Approximate values from a learned model (not calculations):

1. KGa(SeO4)2 in P21, (100) surface: ML-r2SCAN+rVV10 surface energy 0.52 J m⁻²
2. Si₂UTaO₆ in Fm3̄m: ML-r2SCAN+U formation enthalpy -2.73 eV per atom
3. Hf₄Al₃ intermetallic in P6/mmm: ML-PBEsol + SOC bulk resistivity at room temperature 21.9 μΩ cm
4. amorphous Si47Al33Ta20 oxide: ML-r2SCAN meta-GGA (remark: a learned potential made the glass) predicted band gap including tail states 3.80 eV
5. Fm3̄m RbH(100) on Fm3̄m SrS(100): ML-r2SCAN+rVV10 with HSE06 band edges valence-band offset (RbH minus SrS) -0.38 eV
6. PbHfO3/BaZrO3 on PbHf0.25Sn0.75O3(001): an ML model of a dielectric-dependent hybrid + SOC (remark: this method failed a lab check) valence-band offset (PbHfO₃ minus BaZrO₃) 1.09 eV
7. P4/mbm Hf₃Ge₂(100) grown on P6₃mc PbI₂(0001) [4H polytype]: ML-r2SCAN+rVV10 (remark: this method failed a lab check) work of separation 1.05 J m⁻²
8. melt-quenched amorphous Ge₅₆Sb₂₂Te₂₂: ML-HSE06 hybrid DFT (remark: a learned potential made the glass) predicted bandgap energy with band tails omitted 1.28 eV
9. melt-quenched amorphous Ge₇Mg₅Sb₃₁Se₅₇: ML-HSE06 hybrid DFT (remark: a learned potential made the glass) predicted bandgap energy with band tails omitted 2.00 eV
10. Na₉Gd₃S₈O₃₃ in P1̄: ML-r2SCAN meta-GGA static k value 8.6
11. amorphous Mo46Ge34B20 oxide: ML-r2SCAN+rVV10 (remark: a learned potential made the glass) E-modulus 39.1 GPa
12. Al0.0625Ga0.9375As0.375P0.625/In0.125Ga0.875As0.4375P0.5625 on GaAs(001): ML-HSE06 + SOC (remark: this method failed a lab check) valence-band offset (Al₀.₀₆₂₅Ga₀.₉₃₇₅As₀.₃₇₅P₀.₆₂₅ minus In₀.₁₂₅Ga₀.₈₇₅As₀.₄₃₇₅P₀.₅₆₂₅) -0.01 eV
13. melt-quenched amorphous Mg₀.₄₅Al₀.₃₅Si₀.₂O₁.₃₇₅: an ML model of a learned potential density ρ 2.78 g/cm³
14. ordered Cd₀.₂₅Zn₀.₇₅Se in P4̄m2, Li-on-Cd substitution: ML-HSE06 hybrid DFT (remark: further charges may be stable) (-/0) acceptor level above the valence band 0.09 eV
15. Mg5In5GePt in P4/mmm: ML-r2SCAN meta-GGA bulk modulus 57 GPa
16. KHoHP₃O₁₀ in P1̄: ML-HSE06 hybrid DFT electronic contribution to the dielectric constant 2.48
17. melt-quenched amorphous Y₀.₄₅Sc₀.₂₂Hf₀.₂₂Nb₀.₁₁O₁.₇₂: ML-r2SCAN+rVV10 (remark: a learned potential made the glass) density ρ 5.94 g/cm³
18. Cs₂RbCa₃As₃ (cesium rubidium calcium arsenide) in P6₃/mmc: ML-r2SCAN+rVV10 hole effective mass mp* 1.91 m₀
19. Pt₉Zn₂In intermetallic in P4/mmm: ML-r2SCAN meta-GGA ħω_p 5.16 eV
20. Mo₂Y intermetallic in P3̄m1: ML-r2SCAN meta-GGA formation enthalpy 0.12 eV per atom
21. Mg₄Sb₂Te in C2/c, N-on-Mg substitution: ML-r2SCAN with HSE06 band edges (remark: further charges may be stable) (-/0) acceptor level above the valence band 0.39 eV
22. Ca₃Mg₂Sn₇Rh₄ intermetallic in Cmmm: ML-r2SCAN meta-GGA ħω_p 3.61 eV
23. Pm3̄m ZrRu(110)/Ibam Ba₂ZnSb₂(010) Schottky contact: ML-r2SCAN+rVV10 with HSE06 band edges (remark: this method failed a lab check) Schottky barrier to the conduction band 0.05 eV
24. CuGe₂ (copper germanide) in Fm3̄m: ML-r2SCAN meta-GGA ħω_p 9.28 eV